Neural-network predictions for known or invented materials (not calculations)

[ML-HSE06 + SOC] junction between GaAsSb (Sb fraction 0.125) and AlAsP (P fraction 0.3125) (substrate: GaAs(001)) (remark: this method failed a lab check): CBM of AlAs0.6875P0.3125 relative to GaAs0.875Sb0.125 = -0.03 eV
[ML-r2SCAN with HSE06's shift] glassy TiO2-ZrO2-WO3 (molar ratio 64:23:13) (remark: a learned potential made the glass; this method failed a lab check): predicted Tauc gap energy ET = 4.02 eV
[ML-r2SCAN+rVV10] two-layer NbO2I slab (remark: this method failed a lab check): reversible work of separation per unit interface area = 0.267 J/m²
[ML-DFT (r2SCAN)] (100) SrVPb surface (Pnma): WF = 2.29 eV